SrB2Se4 (space group R-3, #148) / ML-r²SCAN+rVV10 / electron effective mass 1.86 m_e
Zr dissolved in Ta at 500 K / ML-DFT (r2SCAN) / free energy of segregation to grain boundaries -0.54 eV
Mn3CoAl10 (space group P63/mmc) / ML-DFT (r2SCAN) / estimated band gap 0.00 eV
La0.5Y0.5InO3/Ba0.5Pb0.5SnO3 on K0.5Ag0.5Ta0.25Nb0.75O3(001) / an ML model of a dielectric-dependent hybrid + SOC (remark: this method failed a lab check) / hole barrier from the first layer into the second 0.08 eV
W0.21Mo0.21B0.47N0.11 glass / ML-DFT (r2SCAN) (remark: a learned potential made the glass; the modulus is about 15% above a fully relaxed glass's) / Young's modulus 272 GPa
Sc2CeRb3S6 (space group C2/m, #12) / ML-r²SCAN+rVV10 / electron effective mass 0.82 m_e
CuZn (110) in contact with orthorhombic perovskite-structured YAlO3 (001) / ML-r²SCAN+rVV10 with HSE06 band edges / electron barrier 3.48 eV
non-crystalline Zr0.63Mo0.26Ni0.11 / ML-DFT (r2SCAN) (remark: a learned potential made the glass; the modulus is about 15% above a fully relaxed glass's) / Young's modulus 79 GPa
Cu2Sr3O5(1 1 0) surface (space group Immm, #71), from the bulk band edges / ML-DFT (r2SCAN) / ionization potential 4.47 eV
Mo2NiLa2O8F4 (space group Ama2, #40) / ML-r²SCAN+U (remark: without LO-TO splitting) / highest zone-center phonon 937 cm-1
β-Al1.25In0.5Ga0.25O3/β-Al1.25In0.25Ga0.5O3, (010) orientation, at the in-plane lattice constant of β-AlIn0.5Ga0.5O3 / an ML model of a dielectric-dependent hybrid + SOC (remark: this method failed a lab check) / hole barrier from the first layer into the second -0.02 eV
Ti4GeMg2Ga(01-12) surface (space group R-3m, #166) / ML-DFT (r2SCAN) / work function 3.67 eV